Machine-learning estimates, not calculations

When orthorhombic Ru$_{5}$Si$_{3}$(100) on top of L12-ordered CuAu$_{3}$(100) is calculated with ML-r²SCAN+rVV10, the interfacial work of separation is 3.5 J/m^2. We ran ML-r²SCAN+rVV10 on orthorhombic LaRh(001) on top of cubic Rb$_{2}$Se(110) (remark: this method failed a lab check: work of separation) and found that its interfacial work of separation is 0.8 J/m^2. When rhombohedral Bi$_{3}$Se$_{4}$(0001) on top of B32 LiGa(111) is calculated with ML-r²SCAN+rVV10, the interfacial work of separation is 1 J/m^2. When I-4 Ni3P(110) on Fm-3m ErSb(100) is calculated with ML-r²SCAN+rVV10, the interfacial work of separation is 1.9 J/m^2.